# ML estimates for known or invented materials (not first-principles results)

| Crystal | Symmetry | Functional | Width of the hyperbolic region [eV] |
|---|---|---|---|
| Er3TlS | Pnma | ML-r2SCAN+rVV10 | 0.000 |
| Ga6NiAu | P-6m2 | ML-r2SCAN meta-GGA | 0.000 |
| Pd3AgZn4 | Pmmm | ML-r2SCAN meta-GGA | 0.000 |
| LaB2C | Pbam | ML-r2SCAN meta-GGA | 0.000 |
| TiMoN2 | I-4m2 | ML-r2SCAN meta-GGA | 0.000 |
| Ca3Cu8Bi | R3m | ML-r2SCAN meta-GGA | 0.000 |
| Cu2ZnSi | R-3m | ML-r2SCAN meta-GGA | 0.000 |
| Ni2ZnRh | P4/mmm | ML-r2SCAN meta-GGA | 0.000 |
| Y4GeZn3 | P4/mmm | ML-r2SCAN meta-GGA | 0.000 |
| BaMg4Sc2 | P4_2/mnm | ML-r2SCAN meta-GGA | 0.000 |
| V6ZnCr4Co | R-3m | ML-r2SCAN meta-GGA | 0.000 |
| ZrRhP | P-1 | ML-r2SCAN meta-GGA | 0.000 |
| Mg4BeCu2TeRh2 | I4/mmm | ML-r2SCAN meta-GGA | 0.000 |
| Sc2Ti3Te10S | Cmmm | ML-r2SCAN+rVV10 | 0.156 |
| AuNi5Cu2 | I4/mmm | ML-r2SCAN meta-GGA | 0.000 |
| Y3AgAu8 | R3m | ML-r2SCAN meta-GGA | 0.000 |
| Pt2GaGe | Pmmn | ML-r2SCAN meta-GGA | 0.000 |
| La5Hf3O | C2/m | ML-r2SCAN meta-GGA | 0.000 |
| CsPtIn | Pm | ML-r2SCAN meta-GGA | 0.027 |
| Pt2AuCu4 | C2/m | ML-r2SCAN meta-GGA | 0.000 |
| Sc9Al8Zn5Ni2 | Cm | ML-r2SCAN meta-GGA | 0.000 |
| CaLaYAg | P4mm | ML-r2SCAN meta-GGA | 0.000 |
| USbTe | I4/mmm | ML-r2SCAN meta-GGA | 0.300 |
| Sc2ZnPt3 | Fmmm | ML-r2SCAN meta-GGA | 0.000 |